# Learned estimates of DFT results for real and hypothetical materials (not calculations)

* In0.9375Ga0.0625As/In0.75Al0.25As0.375Sb0.625 interface on InSb(110): ML-HSE06+SOC (remark: this method failed a lab check) hole barrier from the first layer into the second -0.11 eV
* P-6m2 WC(10-11) on P4/mmm FePt(101): ML-r²SCAN+rVV10 (remark: this method failed a lab check) work of separation 4.29 J/m²
* glassy Si26Te36S38 (at.%): ML-r²SCAN+D3 (remark: a learned potential made the glass) formation energy -0.31 eV/atom
* In0.875Al0.125P/Al0.25Ga0.75As0.75Sb0.25 interface on GaAs(001): ML-HSE06+SOC (remark: this method failed a lab check) electron barrier from the first layer into the second 0.24 eV
* O-terminated diamond (111)–ScGa interface: ML-DFT-r2SCAN interface energy -6.61 J/m²
* Ta3Co3N (Fd-3m): ML-DFT-PBEsol formation energy -0.60 eV/atom
* cubic KMgF3 (100) grown on tetragonal BaTe3 (001): ML-r²SCAN+rVV10 with HSE06 band edges valence offset (film less substrate) -2.95 eV
* Rb3Al2(PO4)3 (Cmc2_1), neutral vacant O site (Va_{O}), O-rich: ML-DFT-r2SCAN formation energy 4.63 eV